Properties predicted by machine learning for possibly hypothetical materials (not first-principles results):

ML-DFT-r2SCAN gives Ta16InSc15O64 [C2] a shear modulus of 84 GPa.

ML-HSE06 + spin-orbit coupling gives In0.6875Al0.3125As0.6875P0.3125/In0.5Al0.5As0.625Sb0.375, coherently strained to (110)-oriented InP (remark: this method failed a lab check) an electron barrier from the first layer into the second of 0.29 eV.

ML-HSE06 + spin-orbit coupling gives In0.5Ga0.5As0.9375P0.0625/Hg0.125Zn0.875S0.875Se0.125, coherently strained to (001)-oriented InP (remark: this method failed a lab check) a hole barrier from the first layer into the second of 0.81 eV.

an ML model of a learned potential predicts that amorphous La57Sr33Ta10 oxide has a density of 5.58 g/cm³.

ML-DFT-r2SCAN gives rhenium in platinum at 650 K a free energy of segregation to grain boundaries of 0.00 eV.

ML-r2SCAN+rVV10 gives C18H16S2 [Cm] a predicted band gap of 2.85 eV.

ML-DFT-r2SCAN gives NiZnMn4SrO11 [R-3m] an electronic permittivity by r2SCAN of 5.49.

ML-r2SCAN with HSE06's shift gives amorphous Sn10Ge28Te10S52 (remark: a learned potential made the glass; this method failed a lab check) a predicted Tauc gap of 1.39 eV.

ML-DFT-r2SCAN gives amorphous (Ga2O3)0.91(Ta2O5)0.09 (remark: a learned potential made the glass) a formation energy of -2.33 eV/atom.

ML-DFT-r2SCAN gives Zr9Si10Tc6Ge5S5Br10 [Pmm2] a shear modulus of 27.7 GPa.

ML-DFT-r2SCAN gives Al2GaCo [P63cm] a bulk modulus of 128 GPa.

ML-DFT-r2SCAN gives Cu5V [F-43m] a predicted band gap of 0.00 eV.